Predictions of a model fitted to DFT for materials that may not exist.

## YMgTi7Cu14Au8 in #123
ML-DFT (r2SCAN) results
reflectance at the dip: 41 %

## UNbCdPt3W8 in #62
ML-DFT (r2SCAN) results
reflectance at the dip: 53 %

## Mg-In-Pd-Pt compound Mg2In3Pd4Pt in #44
ML-DFT (r2SCAN) results
reflectance at the dip: 42 %

## rubidium magnesium molybdenum arsenide Rb4Mg3Mo3As6 in #187
ML-r2SCAN+rVV10 results
reflectance at the dip: 28 %

## Mo-Co compound MoCo in #11
ML-DFT (r2SCAN) results
reflectance at the dip: 59 %

## B2 neptunium monotelluride
ML-r2SCAN+rVV10 results
reflectance at the dip: 29 %

## ThAsS in #129
ML-r2SCAN+rVV10 results
reflectance at the dip: 24 %

## La3CuGa2 in P4/mmm
ML-DFT (r2SCAN) results
reflectance at the dip: 58 %

## Mg-Ti-Al compound MgTiAl in #194
ML-DFT (r2SCAN) results
reflectance at the dip: 46 %

## Hf-Al-Ni-Au compound Hf3Al2Ni2Au2 in #189
ML-DFT (r2SCAN) results
reflectance at the dip: 49 %

## Zn-Fe-Sn compound ZnFeSn2 in #160
ML-DFT (r2SCAN) results
reflectance at the dip: 56 %

## Ni14IrW in Imm2
ML-DFT (r2SCAN) results
reflectance at the dip: 62 %

## Y-Sc-Ir-Rh compound YScIrRh in #111
ML-DFT (r2SCAN) results
reflectance at the dip: 29 %

## PrScGeSi in I41/amd
ML-DFT (r2SCAN) results
reflectance at the dip: 42 %

## Sn2TeO in R-3m
ML-r2SCAN+rVV10 results
reflectance at the dip: 53 %

## Zr-Ti-Al-Ru compound Zr7Ti2Al5Ru4 in #6
ML-DFT (r2SCAN) results
reflectance at the dip: 51 %